Nb1 O9 Sc1 Ta2 in #2, V_O by ML-hybrid DFT (HSE06) (remark: further charges may be stable) => (0/+) thermodynamic transition level above the valence band edge 4.1 eV
BiPO4 in P21/m, Pb on Bi's site by ML-hybrid DFT (HSE06) (remark: further charges may be stable) => (0/+) thermodynamic transition level above the valence band edge 0.9 eV